Estimates, from a fitted model

For each compound: ML-estimated band-gap energy [eV]; ML-estimated static dielectric constant ε(0)
LuScAl$_{2}$O$_{6}$, 6.42, 15.6
Ti$_{0.6}$Ge$_{0.4}$O$_{2}$, 3.21, 44.8
SrHg0.8Mg0.2Se2, 1.75, 17.2
cubic Na$_{7}$TaN$_{4}$ (space group Pa$\bar{3}$), 1.95, 10.9
Se$_{0.04}$S$_{0.96}$, 2.58, 6.0
CsTl$_{0.84}$Cl$_{0.6}$H$_{2.4}$, 3.94, 9.2
Nb$_{2}$SrK$_{2}$Se$_{11}$, 1.51, 12.3
In$_{0.4}$As$_{0.6}$Se, 1.33, 24.9
Mg$_{0.11}$Cd$_{0.89}$O, 2.70, 15.1
Mg$_{0.33}$Mn$_{0.67}$SiN$_{2}$, 3.71, 11.1
Cr$_{3}$Cu$_{0.81}$Sn$_{0.75}$Bi$_{0.25}$S$_{7}$, 0.91, 14.4
Na$_{4}$HgGe$_{2}$PtSe$_{8}$, 1.68, 12.5
TeS2.82Se0.18, 1.87, 14.4
MnInAsSe, 1.17, 12.5
trigonal Sr$_{3}$TeSe$_{2}$ (space group P$\bar{3}$m1), 3.59, 9.6
V$_{2}$O$_{4.5}$S$_{0.5}$, 1.40, 8.7
monoclinic Ba$_{3}$Cu$_{3}$P$_{4}$S$_{16}$ (space group C2/c), 2.79, 9.6
VAg$_{3}$S$_{4}$, 1.28, 6.8
K4Rb6Zr6O17, 4.88, 12.1
Ni0.2SbTeRh0.8, 0.33, 29.4
GdLiS$_{2}$, 3.37, 17.2
GdZnP$_{0.15}$As$_{0.85}$O, 1.79, 22.3
CuGa$_{0.4}$Cr$_{0.6}$O$_{2}$, 2.94, 9.7
Ba6Al4Bi14O33, 2.76, 30.2